Q: What does ML-r2SCAN meta-GGA give for MgZr₇Ge₈W₈ in C2/m, monoclinic?
A: The resistivity times mean free path along best axis is 23.6 ×10⁻¹⁶ Ω m².